crystal & space group & system & functional & ionization potential [eV] \\
\hline
As2S5Si2 & P-3m1 & (0001) slab, from the bulk band edges & ML-r²SCAN+rVV10 & 5.3 \\
C4Ni3O10Sr & Pbcm & (010) slab, from the bulk band edges & ML-HSE & 7.2 \\
Ba2OSe & I-42d & (301) slab, from the bulk band edges & ML-HSE & 4.0 \\
CuIrO6Zn2 & P2_1/c & (10-2) slab, from the bulk band edges & ML-HSE & 6.7 \\
F6NiZr & R-3 & (11-20) slab, from the bulk band edges & ML-r²SCAN+U & 9.6 \\
FeLaO3 & Pnma & (100) slab, from the bulk band edges & ML-r²SCAN & 5.7 \\
AsIrSe3 & R-3 & (0001) slab, from the bulk band edges & ML-r²SCAN+rVV10 & 4.9 \\
AgAs2F12 & P-1 & (111) slab, from the bulk band edges & ML-r²SCAN+rVV10 & 10.0 \\
AlMoO3 & Pmc21 & (210) surface, from the bulk band edges & ML-HSE & 5.7 \\
ordered CuIn0.5Ga0.5S2 & I-42m & (001) slab, from the bulk band edges & ML-HSE & 5.4 \\
MnS2Te2Y2 & Fd-3m & (100) slab, from the bulk band edges & ML-r²SCAN+rVV10 & 5.4 \\
Sr2P4H14C13S14O2 & C2/c & (20-1) slab, from the bulk band edges & ML-HSE & 6.4 \\
O6Sr3W & R-3 & (21-34) slab, from the bulk band edges & ML-HSE & 5.6 \\
K2Cu(NO3)4 & Pm & (101) surface, from the bulk band edges & ML-HSE & 7.9 \\
B6Cs2H6 & Fm-3m & (100) slab, from the bulk band edges & ML-HSE & 6.5 \\
BiGaSe5Sr2 & Cmc2_1 & (010) slab, from the bulk band edges & ML-HSE & 6.2 \\